Estimates, from a fitted model

For each compound: ML-estimated formation energy [eV/atom]; ML-estimated thermal conductivity [W/m·K]; ML-estimated Vickers hardness H_V [GPa]; ML-estimated Debye temperature [K]
BeAs<sub>2</sub> (Pna2<sub>1</sub>): -0.25, 23, 7.0, 424
V2S6Pb: -0.72, 1.7, 2.0, 238
MgTeO4: -1.88, 18, 9, 574
Cs<sub>3</sub>Tl<sub>2</sub>NiCl<sub>11</sub>: -1.43, 0.54, 0.9, 127
Fe<sub>2.95</sub>Cu<sub>0.05</sub>O<sub>1.098</sub>: -0.62, 9, 5.9, 345
NaScH<sub>2</sub>CO<sub>5</sub>: -2.14, 2.2, 2.9, 462
Tm<sub>13</sub>S<sub>20</sub> (I23): -2.31, 3.3, 3.4, 274
Li<sub>3</sub>Hf<sub>3</sub>Zn<sub>3</sub>GaN<sub>8</sub>: -1.02, 3.3, 11, 480
Eu<sub>2</sub>V<sub>2</sub>O<sub>7</sub>: -3.05, 3.1, 11, 502
Te<sub>5</sub>Sb<sub>3</sub> (Pnma): -0.10, 1.2, 0.8, 156
Cd<sub>0.93</sub>Cu<sub>0.07</sub>O: -1.26, 4.6, 4.2, 321
Eu6Ho4Ir6O27: -2.54, 3.4, 10, 348
ZrAu2: -0.62, 10, 2.5, 223
CoAgBr<sub>3</sub>: -0.63, 0.69, 0.9, 133
TmGaO<sub>3</sub>: -3.15, 7.3, 12, 486
Sr3As2 (C2/m): -1.24, 1.5, 2.0, 223
Bi<sub>2</sub>N: 0.34, 7.8, 1.5, 155
CeAl<sub>13</sub>: -0.17, 34, 3.2, 438
SrNi: -0.04, 7.8, 1.6, 202
Co<sub>3</sub>S<sub>3.6</sub>O<sub>0.4</sub>: -0.58, 6.2, 5.9, 414
NaTbF4: -3.99, 4.1, 2.0, 375
Pb<sub>3</sub>S<sub>4</sub> (P4<sub>2</sub>/mbc): -0.39, 0.80, 0.8, 163
Si4Cu9: -0.07, 69, 6.6, 384
GdFeSi<sub>3</sub>O<sub>9</sub>: -3.03, 3.4, 10, 520